Learned estimates of DFT results for known or invented materials (not simulated directly):

Formula	Space group	System	Functional	Remark	Result
orthorhombic CaCs2O4Si	C222_1	-	ML-r2SCAN+U	-	estimated energy gap 4.48 eV
RuAl–Si(111) interface, with segregated Ca	-	-	ML-r2SCAN	-	interfacial energy γ 0.00 J m-2
Ti4C3Au	R-3m	-	ML-PBEsol	-	resistivity ρ at 300 K 33.8 μΩ·cm
chalcopyrite lithium aluminum telluride	-	Al-on-Te antisite defect (AlTe)	ML-r2SCAN+rVV10 with HSE06 band edges	further charges may be stable	transition level ε(0/+) measured from the VBM 1.40 eV
trigonal IrNaSe2	P-3m1	-	ML-r2SCAN	-	bulk elastic modulus 64 GPa
trigonal NiSb5Si2Ti3	P-3	-	ML-r2SCAN+rVV10	without LO-TO splitting	ω_max(Γ) 406 1/cm
a-Ge6Si22Se72	-	-	ML-r2SCAN+rVV10	a learned potential made the glass	formation energy per atom -0.30 eV/atom
tetragonal Ca2Ge3InPd4	P-4m2	-	ML-r2SCAN	-	bulk elastic modulus 96 GPa
monoclinic FeGa2Na2O12P3	C2/c	-	ML-r2SCAN+U	-	electron effective mass m* 1.44 m₀
C2/c Nb2O5(100)/R-3m La2GeI2(0001) stack, lattice match 2	-	-	ML-r2SCAN+rVV10 with HSE06 band edges	-	VBM of Nb2O5 relative to La2GeI2 -3.34 eV
monoclinic HfLi2N3Sc	P2/m	(10-2) face, from the bulk band edges	ML-HSE06	-	ionization potential 3.96 eV
monoclinic Fe2Ge2Sr	C2/m	paired Fe-on-Ge and Ge-on-Fe antisites, charge: 0	ML-r2SCAN	-	energy required to interchange two atoms on nearby lattice sites 1.99 eV